Predictions of a model fitted to DFT for real and hypothetical materials (not simulated directly).

Task: estimate the ML-hybrid DFT (HSE06) result for the (010) facet of SrZn2MoN4 (Pc) (from the bulk band edges).
Answer: ionization potential 4.80 eV

Task: estimate the ML-r2SCAN+U result for the (010) surface of Bi2ZrCdO6 (P21/c) (from the bulk band edges).
Answer: ionization potential 5.96 eV

Q: What does ML-hybrid DFT (HSE06) give for the (11-20) facet of ScZrSbO6 (P-31c) (from the bulk band edges)?
A: The ionization potential is 8.43 eV.

Task: estimate the ML-hybrid DFT (HSE06) result for the (10-11) facet of LaF3 (P63/mmc) (from the bulk band edges).
Answer: ionization potential 9.87 eV